Machine-learning estimates for possibly hypothetical materials:

Compound & Space group & Functional & Remark & Estimated band gap [eV] \\
\hline
Dy2GeSe5 & Pbam, no. 55 & ML-hybrid DFT (HSE06) & 4f levels left out & 0.09 \\
CsKNa2Ge4O6 & P4 & ML-hybrid DFT (HSE06) & - & 2.91 \\
CoGdEu2O6 & P6_3mc, no. 186 & ML-HSEsol & - & 2.81 \\
GeSi7N8 & P3m1, no. 156 & ML-hybrid DFT (HSE06) & - & 3.04 \\
PbGd8O13 & R-3m & ML-hybrid DFT (HSE06) & - & 3.63 \\
Sn3InTl3O12 & P-1, no. 2 & ML-hybrid DFT (HSE06) & - & 1.43 \\
BaC2 & I4/mmm & ML-evGW0 & - & 4.03 \\
In3CdMnPS5 & Cm, no. 8 & ML-hybrid DFT (HSE06) & - & 1.89 \\
IrSrCa2O6 & P2_1/c, no. 14 & ML-hybrid DFT (HSE06) & - & 1.98 \\
NaC4O3N2H4Br & C2/c, no. 15 & ML-DD-r²SCANH with spin-orbit coupling & - & 6.07 \\
PaAm3Rb6O11 & Cccm, no. 66 & ML-hybrid DFT (HSE06) & - & 0.40 \\
AlCuF6 & C2/m, no. 12 & ML-G0W0 with spin-orbit coupling & - & 4.95 \\
Sn2Pa2Cs4Se9S2 & P2/m, no. 10 & ML-hybrid DFT (HSE06) & - & 1.59 \\
Ni4Cd3ZnO8 & Pm, no. 6 & ML-hybrid DFT (HSE06) & - & 1.58 \\
HfC2O6 & I-42d, no. 122 & ML-hybrid DFT (HSE06) & - & 6.36 \\
NdPS & Pnma & ML-hybrid DFT (HSE06) & 4f levels left out & 0.70 \\
Nb2Sr3O8 & I4_1/a, no. 88 & ML-hybrid DFT (HSE06) & - & 5.79 \\
Hg2Rb3Cl2F5 & I4/mmm, no. 139 & ML-hybrid DFT (HSE06) & - & 2.98 \\
Pb2Na2S3 & R-3m, no. 166 & ML-hybrid DFT (HSE06) & - & 1.80 \\
Cr3Cs2Te4 & Fmm2, no. 42 & ML-DD-RSH-CAM with spin-orbit coupling & - & 2.09 \\
TiMgCu2O4 & P2/m, no. 10 & ML-hybrid DFT (HSE06) & - & 2.18 \\
CaPt2Se3 & P2_1/m, no. 11 & ML-hybrid DFT (HSE06) & - & 0.61 \\
PtLiCs3O4 & C2/c, no. 15 & ML-hybrid DFT (HSE06) & - & 1.50 \\
Tl12Al5Y8Rb3S6 & R-3m, no. 166 & ML-DD-r²SCANH with spin-orbit coupling & - & 0.27 \\